Machine-learning estimates for materials that may not exist (not first-principles results):

La5Sc2Ni3Sb2As (Pmma) was studied in ML-r2SCAN, where its unscreened free-electron (Drude) plasma energy equals 1.90 eV.
Li2 Nb1 S4 V1 (Pmma) was studied in ML-DD-r2SCANH with spin-orbit coupling, where its difference between the lowest direct and fundamental band gaps (E_dir − Eg) in DD-r2SCANH equals 0.133 eV.
Ga5 Ir2 Sr1 (Immm) was studied in ML-r2SCAN, where its imaginary dielectric function ε2 (interband only) at 3 eV equals 9.9.
Within ML-r2SCAN+rVV10, Li2Be2Al2RuW (Fm-3m) is found to have a cell volume per atom of 12.1 A^3/atom.